Surrogate-model predictions

ML-estimated r2SCAN+rVV10 gives trigonal zirconium ditelluride (0001)/orthorhombic Pt<sub>2</sub>Ge<sub>3</sub> (100) a work of separation of 1 J/m².